Surrogate-model predictions

According to ML-estimated r2SCAN+rVV10, a Ta₂C(011̄1) [P3̄m1]/LaPd₃(110) [Pm3̄m] junction has an interfacial work of separation of 3.2 J/m^2. At the ML-estimated r2SCAN+rVV10 level, a PrMg₂(111) [Fd3̄m]/Ag(111) [Fm3̄m] junction shows an interfacial work of separation of 1.9 J/m^2. According to ML-estimated r2SCAN+rVV10, a Fe(111) [Im3̄m]/Li₂S(111) [Fm3̄m] junction (remark: this method failed a lab check: work of separation) has an interfacial work of separation of 1.6 J/m^2. At the ML-estimated r2SCAN+rVV10 level, Fd-3m LaRu2(100) on I4/mmm TiGa3(001) shows an interfacial work of separation of 3.7 J/m^2.